Machine-learned estimates follow: all values approximate what the named method would give, and none is a calculation or measurement. Some random noise has been added.

At the ML-estimated r2SCAN level, the work of separation for an interface holding O at 0.91 monolayer coverage between Nb(110) and anti-CdI2-type Ta2C(0001) (remark: not checked against measurements) is about 1.9 J/m2.
For reference, the ML-estimated r2SCAN relaxed separation work (lower of the values for leaving the impurity on the film or on the substrate) for the Ni(001)/B-type pentoxide-type Nb2O5(110) stack with O at a dose of 8.2e14 cm^-2 between the layers (remark: not checked against measurements) is 0.49 J/m².
For the work of separation (relaxed, with the impurity staying on whichever surface gives the lower energy) for Sb(0001) on Si-ended FeSi-type CoSi(111) with 6.0 atoms/nm² of Cl trapped beneath the film (remark: not checked against measurements), the ML-estimated r2SCAN value is about 0.0 J/m2.
What does ML-estimated r2SCAN+rVV10 give for the relaxed work of separation (impurity left on the energetically preferred surface) of TiN(001) deposited over 1.1e15 S atoms per square centimetre on ZrO2(-111) (baddeleyite structure) (remark: this method failed a lab check: a work of adhesion's change between two substrates)? 0.4 J/m².
Turning to an overlayer of Al3Sc(111) on TiSi2(111) (C54 structure) with F at 12.6 atoms per nm² at the buried interface (remark: this method has passed no lab check, and failed one on pairs that react), the ML-estimated r2SCAN+rVV10 relaxed adhesion energy (work per area to split the interface, minimized over which surface keeps the impurity) amounts to 0.75 J/m2.
If you need the work of separation after relaxation for the CuZn(110)/ZrN(001) (rock salt structure) stack with 4.2 Cl atoms per square nanometre between the layers (remark: this method has passed no lab check, and failed one on pairs that react), ML-estimated r2SCAN+rVV10 gives 0.53 J/m².
The ML-estimated r2SCAN+rVV10 number for the relaxed interfacial work of separation of TiN(001) bonded to Ti-ended aluminium diboride-type TiB2(0001) with S impurities at 1.2e15 cm⁻² in between (remark: this method has passed no lab check, and failed one on pairs that react) is about 1.4 J/m².
We report the ML-estimated r2SCAN relaxed separation work (lower of the values for leaving the impurity on the film or on the substrate) for Au(111) deposited over C at a coverage of 3/4 ML on RuO2(110) (rutile structure) (remark: not checked against measurements) as 0.09 J/m2.
In this work, the interfacial work of separation for Si-ended X1 oxyorthosilicate-type La2SiO5(010) coated with Ru(0001), with C at 1/3 monolayer coverage at the boundary (remark: not checked against measurements) at the ML-estimated r2SCAN level is 0.43 J/m².
